The following values are all machine-learning estimates of the named functional's results, rather than calculations or measurements. Some random noise has been added.

For the Ca/Si(110) heterointerface hosting an interstitial Na atom (remark: an idealized interface), we find the ML-estimated r2SCAN dopant segregation energy to be -1.4 eV.
Next is a pair of adjacent defects in fluorite CaF2 comprising the Mo interstitial and S substituting for F, where ML-estimated HSE06 puts the neutral complex binding energy at 6.4 eV.
With the ML-estimated HSE06 functional, the pair binding strength (energy by which the neutral pair lies below its separate neutral constituents) for one Zr atom in an interstitial position and Bi at a site normally held by S side by side in WS2 (P63/mmc) works out to 1.23 eV.
The entry for substitutional Be at the interface of Si(110) with an overlayer of Pt2Sn3 (remark: an idealized interface) records the ML-estimated r2SCAN segregation energy (final minus initial energy as the dopant leaves the semiconductor interior for the best interface site) as -2.3 eV.
